Estimated by a model fitted to DFT

Task: estimate the ML-r2SCAN+rVV10 result for Ni(111) bonded to WSi-terminated W5Si3-structured W$_5$Si$_3$(110) (remark: this method has passed no lab check, and failed one on pairs that react).
Answer: ideal work of separation (W$_{sep}$) 4.57 J/m2

Task: estimate the ML-r2SCAN+rVV10 result for Fd-3m LaRu2(100) on I4/mcm Cr5B3(101).
Answer: separation work 4.76 J/m2

Task: estimate the ML-r2SCAN+rVV10 result for LaInO$_3$(100) on LiAlGe(110).
Answer: separation work 2.07 J/m2

Task: estimate the ML-r2SCAN+rVV10 result for YPd$_3$(111) on TaIr$_3$(111).
Answer: separation work 4.57 J/m2

Q: What does ML-r2SCAN+rVV10 give for WB$_2$(0001) on Ir(110)?
A: The separation work is 6.58 J/m2.

Q: What does ML-r2SCAN+rVV10 give for PtGe(001) on Ra(100)?
A: The separation work is 1.82 J/m2.

Task: estimate the ML-r2SCAN+rVV10 result for LaMg(110) on LaCu$_2$(10$\bar{1}$1).
Answer: separation work 1.83 J/m2

Q: What does ML-r2SCAN+rVV10 give for TbHg(100) on BaMoO$_4$(001) (remark: this method failed a lab check: work of separation)?
A: The separation work is 1.72 J/m2.

Q: What does ML-r2SCAN+rVV10 give for P-3m1 ZrS2(0001) on P21/c Ag2SiS3(10-1)?
A: The separation work is 0.21 J/m2.

Task: estimate the ML-r2SCAN+rVV10 result for Al(110) on FeGa$_3$(001) (remark: this method failed a lab check: work of separation).
Answer: separation work 2.2 J/m2

Q: What does ML-r2SCAN+rVV10 give for WP$_2$(021) on Zr(0001)?
A: The separation work is 4.43 J/m2.

Task: estimate the ML-r2SCAN+rVV10 result for P63/mmc Re(0001) on Fm-3m Cs2PtCl6(100) (remark: this method failed a lab check: work of separation).
Answer: separation work 0.41 J/m2